junction between Ba0.5Pb0.5Zr0.25Hf0.75O3 and BaxCa1−xTiO3 (x = 0.5), pseudomorphic on KNbO3(001) by an ML model of a dielectric-dependent hybrid+SOC (remark: this method failed a lab check) -> electron barrier from Ba0.5Pb0.5Zr0.25Hf0.75O3 into Ba0.5Ca0.5TiO3 -0.9 eV
junction between PbTiO3 and Ba0.5Ca0.5Zr0.25Hf0.75O3, pseudomorphic on SrTiO3(001) by an ML model of a dielectric-dependent hybrid+SOC (remark: this method failed a lab check) -> electron barrier from PbTiO3 into Ba0.5Ca0.5Zr0.25Hf0.75O3 2.0 eV
junction between β-Al0.25In0.25Ga1.5O3 and β-Al0.75In0.5Ga0.75O3, pseudomorphic on β-In0.25Ga1.75O3(001) by an ML model of a dielectric-dependent hybrid+SOC (remark: this method failed a lab check) -> electron barrier from β-Al0.25In0.25Ga1.5O3 into β-Al0.75In0.5Ga0.75O3 0.1 eV
β-Al1.5Ga0.5O3/β-Al1.5In0.5O3 on β-Al0.5Ga1.5O3(010) by an ML model of a dielectric-dependent hybrid+SOC (remark: this method failed a lab check) -> electron barrier from β-Al1.5Ga0.5O3 into β-Al1.5In0.5O3 -0.8 eV
junction between KxAg1−xNbO3 (x = 0.5) and LaGaxIn1−xO3 (x = 0.75), pseudomorphic on KTaO3(001) by an ML model of a dielectric-dependent hybrid+SOC (remark: this method failed a lab check) -> electron barrier from K0.5Ag0.5NbO3 into LaGa0.75In0.25O3 2.4 eV
junction between LaScO3 and PbZrxSn1−xO3 (x = 0.25), pseudomorphic on Ba0.5Pb0.5Hf0.5Ti0.5O3(001) by an ML model of a dielectric-dependent hybrid+SOC (remark: this method failed a lab check) -> electron barrier from LaScO3 into PbZr0.25Sn0.75O3 -2.2 eV
junction between β-Al0.5In0.25Ga1.25O3 and β-Al1.5In0.25Ga0.25O3, pseudomorphic on β-Ga2O3(001) by an ML model of a dielectric-dependent hybrid+SOC (remark: this method failed a lab check) -> electron barrier from β-Al0.5In0.25Ga1.25O3 into β-Al1.5In0.25Ga0.25O3 0.7 eV
junction between β-(AlxGa1−x)2O3 (x = 0.75) and β-(AlxGa1−x)2O3 (x = 0.375), pseudomorphic on β-Ga2O3(−201) by an ML model of a dielectric-dependent hybrid+SOC (remark: this method failed a lab check) -> electron barrier from β-Al1.5Ga0.5O3 into β-Al0.75Ga1.25O3 -0.6 eV
Ba0.5Pb0.5HfO3/SrSnO3 on BaHf0.25Ti0.75O3(001) by an ML model of a dielectric-dependent hybrid+SOC (remark: this method failed a lab check) -> electron barrier from Ba0.5Pb0.5HfO3 into SrSnO3 -0.9 eV
junction between β-(AlxGa1−x)2O3 (x = 0.625) and β-Al1.25In0.25Ga0.5O3, pseudomorphic on β-Ga2O3(010) by an ML model of a dielectric-dependent hybrid+SOC (remark: this method failed a lab check) -> electron barrier from β-Al1.25Ga0.75O3 into β-Al1.25In0.25Ga0.5O3 -0.5 eV
junction between KTaO3 and SrSnO3, pseudomorphic on SrHf0.75Ti0.25O3(001) by an ML model of a dielectric-dependent hybrid+SOC (remark: this method failed a lab check) -> electron barrier from KTaO3 into SrSnO3 0.1 eV
junction between β-Al0.25In0.5Ga1.25O3 and β-AlGaO3, pseudomorphic on β-Al0.25Ga1.75O3(−201) by an ML model of a dielectric-dependent hybrid+SOC (remark: this method failed a lab check) -> electron barrier from β-Al0.25In0.5Ga1.25O3 into β-AlGaO3 0.9 eV
junction between SrSnO3 and SrZrxSn1−xO3 (x = 0.5), pseudomorphic on BaHf0.75Ge0.25O3(001) by an ML model of a dielectric-dependent hybrid+SOC (remark: this method failed a lab check) -> electron barrier from SrSnO3 into SrZr0.5Sn0.5O3 2.6 eV
junction between SrxCa1−xZrO3 (x = 0.5) and KTaxNb1−xO3 (x = 0.75), pseudomorphic on La0.5Y0.5ScO3(001) by an ML model of a dielectric-dependent hybrid+SOC (remark: this method failed a lab check) -> electron barrier from Sr0.5Ca0.5ZrO3 into KTa0.75Nb0.25O3 -2.2 eV
junction between BaxPb1−xSnO3 (x = 0.5) and LaScxIn1−xO3 (x = 0.5), pseudomorphic on PrScO3(001) by an ML model of a dielectric-dependent hybrid+SOC (remark: this method failed a lab check) -> electron barrier from Ba0.5Pb0.5SnO3 into LaSc0.5In0.5O3 3.3 eV
junction between NaNbO3 and BaxPb1−xTiO3 (x = 0.5), pseudomorphic on CaSnO3(001) by an ML model of a dielectric-dependent hybrid+SOC (remark: this method failed a lab check) -> electron barrier from NaNbO3 into Ba0.5Pb0.5TiO3 0.1 eV
SrZr0.5Ti0.5O3/YGa0.25Lu0.75O3 on SrGeO3(001) by an ML model of a dielectric-dependent hybrid+SOC (remark: this method failed a lab check) -> electron barrier from SrZr0.5Ti0.5O3 into YGa0.25Lu0.75O3 2.0 eV
K0.5Ag0.5TaO3/AgNbO3 on SrTiO3(001) by an ML model of a dielectric-dependent hybrid+SOC (remark: this method failed a lab check) -> electron barrier from K0.5Ag0.5TaO3 into AgNbO3 -0.7 eV
junction between β-(InxGa1−x)2O3 (x = 0.125) and β-Al1.25In0.25Ga0.5O3, pseudomorphic on β-Ga2O3(001) by an ML model of a dielectric-dependent hybrid+SOC (remark: this method failed a lab check) -> electron barrier from β-In0.25Ga1.75O3 into β-Al1.25In0.25Ga0.5O3 0.8 eV
junction between Sr0.5Pb0.5Zr0.75Ti0.25O3 and LaGaO3, pseudomorphic on KTaO3(001) by an ML model of a dielectric-dependent hybrid+SOC (remark: this method failed a lab check) -> electron barrier from Sr0.5Pb0.5Zr0.75Ti0.25O3 into LaGaO3 1.0 eV
Ba0.5Ca0.5Sn0.5Ti0.5O3/SrGeO3 on SrTiO3(001) by an ML model of a dielectric-dependent hybrid+SOC (remark: this method failed a lab check) -> electron barrier from Ba0.5Ca0.5Sn0.5Ti0.5O3 into SrGeO3 -2.6 eV
junction between β-(AlxGa1−x)2O3 (x = 0.75) and β-AlInxGa1−xO3 (x = 0.5), pseudomorphic on β-Al1.5Ga0.5O3(−201) by an ML model of a dielectric-dependent hybrid+SOC (remark: this method failed a lab check) -> electron barrier from β-Al1.5Ga0.5O3 into β-AlIn0.5Ga0.5O3 -1.2 eV
junction between β-Al0.25In0.25Ga1.5O3 and β-(InxGa1−x)2O3 (x = 0.125), pseudomorphic on β-In0.5Ga1.5O3(010) by an ML model of a dielectric-dependent hybrid+SOC (remark: this method failed a lab check) -> electron barrier from β-Al0.25In0.25Ga1.5O3 into β-In0.25Ga1.75O3 -0.2 eV
junction between β-AlInxGa1−xO3 (x = 0.5) and β-(AlxGa1−x)2O3 (x = 0.25), pseudomorphic on β-Ga2O3(010) by an ML model of a dielectric-dependent hybrid+SOC (remark: this method failed a lab check) -> electron barrier from β-AlIn0.5Ga0.5O3 into β-Al0.5Ga1.5O3 0.4 eV